ML estimates (not first-principles results)

Ti<sub>8</sub>H<sub>8</sub>I<sub>2</sub>FeO<sub>2</sub>Rh (P-1, triclinic) | ML-r2SCAN+rVV10 | ρ 5.01 g cm⁻³
Ca<sub>3</sub>La<sub>3</sub>Au<sub>4</sub> (Amm2, orthorhombic) | ML-r²SCAN | reflectance at 450 nm 54.2 %
MnCo<sub>4</sub>SnAl<sub>2</sub> (P3m1, trigonal) | ML-r²SCAN | saturation magnetization 0.431 T
Ga3SbO6 (P-1), at 300 K | ML-r²SCAN | median mean free path of heat-carrying phonons 47 nm
GaAl<sub>2</sub>P<sub>3</sub> (Cmc2<sub>1</sub>, orthorhombic) | ML-r²SCAN | elastic constant C<sub>66</sub> 49.3 GPa
Ba<sub>2</sub>HgZnS<sub>4</sub> (I-42m, tetragonal) | ML-r2SCAN + spin-orbit coupling | spin splitting of the conduction band 0.0 meV
Zr<sub>10</sub>Ta<sub>7</sub>InPt<sub>2</sub> (I4<sub>1</sub>md, tetragonal) | ML-r²SCAN | N(E<sub>F</sub>) with SOC 1.06 per eV per atom
Ba<sub>3</sub>GaTi<sub>2</sub>O<sub>8</sub> (P-1, triclinic) | ML-r2SCAN+U | magnetic moment 0.005 μB per atom